Task: estimate the ML-r²SCAN result for W₃(P₂O₇)₂ (space group P2₁/c).
Answer: first-moment Debye temperature 948 K

Q: What does ML-r2SCAN shifted to the HSE06 gap give for CuAuAl₂O₄ (space group P6̄m2)?
A: The index of refraction at 589 nm for light polarized perpendicular to the c-axis is 2.90.

Q: What does ML-r2SCAN+rVV10 give for Zn₃PIr₂Cl₉ (space group Cmcm) (for T = 300 K)?
A: The lattice contribution to the thermal conductivity is 1.25 W m-1 K-1.

Task: estimate the ML-r2SCAN+rVV10 with HSE06 band edges result for R-3m Bi2Te2Se(0001) on P42/mnm TiO2(110).
Answer: conduction-band edge of Bi₂Te₂Se above that of TiO₂ -0.54 eV

Task: estimate the ML-r²SCAN result for Y₂Pt₃Si₅ (space group Ibam).
Answer: DOS at the Fermi level 0.220 per eV per atom

Q: What does ML-r²SCAN give for TaNi4 (space group I4/m)?
A: The largest gap in the phonon spectrum is 0 1/cm.

Task: estimate the ML-DD-RSH-CAM result for a Nd_{Zn} center in Cu₂ZnSiTe₃S (space group Cm) (remark: further charges may be stable; 4f levels left out).
Answer: (+1/0) level's depth below the conduction band minimum 0.12 eV

Task: estimate the ML-r²SCAN result for FeNi5Ir6 (space group Immm).
Answer: interband imaginary permittivity ε″ at 1 eV 83

Task: estimate the ML-r²SCAN result for SmAgCd (space group P6̄2m).
Answer: R(633 nm) 56.7 %

Task: estimate the ML-r2SCAN shifted to the HSE06 gap+SOC result for Ra3Cd6Bi2P4 (space group I4/mmm).
Answer: estimated absorption onset energy minus bandgap 0.261 eV

Task: estimate the ML-r²SCAN result for Sr₈Al₂₄Co₈CuPt₃ (space group C2/m).
Answer: minimum unscreened ħω_p over polarizations 1.34 eV

Task: estimate the ML-r2SCAN+SOC result for PbAl2Si2O8 (space group P-3).
Answer: conduction band spin-splitting energy 0.0 meV

Q: What does ML-r2SCAN+rVV10 give for LiW3Si6 (space group P4/nmm)?
A: The lightness (L*) is 72.4.

Q: What does ML-HSE06 give for the (110) surface of In2HgGeSeS3 (space group Cm) (from the bulk band edges)?
A: The electron affinity is 4.46 eV.

Q: What does ML-r²SCAN give for C13H12N4O3S (space group P21/m)?
A: The frequency of the uppermost LO branch as q → 0 is 3374 1/cm.

Task: estimate the ML-r²SCAN result for Ba₉CdIn₁₁Ga₁₀ (space group P4/mmm).
Answer: density ρ 6.03 g/cm³

Task: estimate the ML-r²SCAN result for Ba2LaPaS6 (space group P21/c).
Answer: frequency ω of the strongest infrared-active mode 234 1/cm

Q: What does ML-r²SCAN give for In₄GeSe₄ (space group Pa3̄)?
A: The electronic band gap at the r2SCAN level without SOC is 1.24 eV.

Q: What does ML-r²SCAN give for Na₂Co₂Ni₁₅ (space group R3̄m)?
A: The atomization energy per atom is 4.20 eV atom⁻¹.

Task: estimate the ML-r2SCAN+rVV10 result for ZrTl₂Ge₃Te₄Se₆ (space group Cmc2₁).
Answer: mh* (∥ c) 1.03 m_e

Task: estimate the ML-r2SCAN+rVV10 result for TaCuTe₄Au₃ (space group I4̄2m).
Answer: interband imaginary permittivity ε″ at 5 eV 7.76

Q: What does ML-r²SCAN give for ScRh₃Ge₂ (space group P3m1) (remark: probably metallic, and in good metals electrons carry most of the heat)?
A: The lower limit of lattice thermal conductivity is 0.98 W m-1 K-1.

Q: What does ML-r2SCAN+rVV10 give for LaReO4(CO3) (space group P21/c)?
A: The band-gap shift per unit pressure is 5 meV/GPa.

Q: What does ML-r²SCAN give for CeHg (space group Pm3̄m)?
A: The product of electrical resistivity ρ and carrier mean free path λ is 16.3 ×10⁻¹⁶ Ω m².